ML estimates.

We ran ML-HSE06 + SOC on the junction between Hg₀.₅Zn₀.₅S₀.₄₃₇₅Te₀.₅₆₂₅ and CdS₀.₁₈₇₅Se₀.₈₁₂₅ (substrate: GaSb(001)) (remark: this method failed a lab check) and found that its barrier height for electrons going from Hg₀.₅Zn₀.₅S₀.₄₃₇₅Te₀.₅₆₂₅ to CdS₀.₁₈₇₅Se₀.₈₁₂₅ is 0.05 eV.
We ran ML-HSE06 + SOC on the junction between AlAs₀.₈₇₅Sb₀.₁₂₅ and InP (substrate: GaP(001)) (remark: this method failed a lab check) and found that its barrier height for electrons going from AlAs₀.₈₇₅Sb₀.₁₂₅ to InP is 0.01 eV.
We ran ML-HSE06 + SOC on CdS0.8125Se0.1875/CdSe on GaSb(110) (remark: this method failed a lab check) and found that its barrier height for electrons going from CdS₀.₈₁₂₅Se₀.₁₈₇₅ to CdSe is 0.02 eV.
We ran ML-HSE06 + SOC on the junction between Zn₀.₄₃₇₅Cd₀.₅₆₂₅Se₀.₆₂₅Te₀.₃₇₅ and ZnTe (substrate: GaSb(001)) (remark: this method failed a lab check) and found that its barrier height for electrons going from Zn₀.₄₃₇₅Cd₀.₅₆₂₅Se₀.₆₂₅Te₀.₃₇₅ to ZnTe is 0.96 eV.
When the junction between Ge and Mg₀.₀₆₂₅Zn₀.₉₃₇₅Te (substrate: Si₀.₂₅Ge₀.₇₅(001)) is calculated with ML-HSE06 + SOC (remark: this method failed a lab check), the barrier height for electrons going from Ge to Mg₀.₀₆₂₅Zn₀.₉₃₇₅Te is 0.44 eV.
We ran ML-HSE06 + SOC on InAs0.5P0.5/Zn0.625Cd0.375Se on InP(110) (remark: this method failed a lab check) and found that its barrier height for electrons going from InAs₀.₅P₀.₅ to Zn₀.₆₂₅Cd₀.₃₇₅Se is 0.15 eV.
We ran ML-HSE06 + SOC on Ge0.9375Sn0.0625/Si0.8125Ge0.1875 on Si(001) (remark: this method failed a lab check) and found that its barrier height for electrons going from Ge₀.₉₃₇₅Sn₀.₀₆₂₅ to Si₀.₈₁₂₅Ge₀.₁₈₇₅ is -0.28 eV.
When the junction between ZnS₀.₀₆₂₅Se₀.₈₁₂₅Te₀.₁₂₅ and Si₀.₅₆₂₅Ge₀.₄₃₇₅ (substrate: GaAs(110)) is calculated with ML-HSE06 + SOC (remark: this method failed a lab check), the barrier height for electrons going from ZnS₀.₀₆₂₅Se₀.₈₁₂₅Te₀.₁₂₅ to Si₀.₅₆₂₅Ge₀.₄₃₇₅ is -0.20 eV.
We ran ML-HSE06 + SOC on the junction between In₀.₅₆₂₅Al₀.₁₈₇₅Ga₀.₂₅As and InSb (substrate: InP(110)) (remark: this method failed a lab check) and found that its barrier height for electrons going from In₀.₅₆₂₅Al₀.₁₈₇₅Ga₀.₂₅As to InSb is 0.15 eV.
When the junction between In₀.₈₇₅Al₀.₁₂₅P and Cd₀.₃₇₅Mg₀.₆₂₅Se₀.₈₁₂₅Te₀.₁₈₇₅ (substrate: GaAs(110)) is calculated with ML-HSE06 + SOC (remark: this method failed a lab check), the barrier height for electrons going from In₀.₈₇₅Al₀.₁₂₅P to Cd₀.₃₇₅Mg₀.₆₂₅Se₀.₈₁₂₅Te₀.₁₈₇₅ is -0.10 eV.
When CdS/In0.25Al0.75As0.4375Sb0.5625 on GaSb(001) is calculated with ML-HSE06 + SOC (remark: this method failed a lab check), the barrier height for electrons going from CdS to In₀.₂₅Al₀.₇₅As₀.₄₃₇₅Sb₀.₅₆₂₅ is 0.97 eV.
We ran ML-HSE06 + SOC on the junction between MgS₀.₈₁₂₅Te₀.₁₈₇₅ and In₀.₁₈₇₅Al₀.₈₁₂₅As₀.₈₇₅P₀.₁₂₅ (substrate: InP(001)) (remark: this method failed a lab check) and found that its barrier height for electrons going from MgS₀.₈₁₂₅Te₀.₁₈₇₅ to In₀.₁₈₇₅Al₀.₈₁₂₅As₀.₈₇₅P₀.₁₂₅ is -0.29 eV.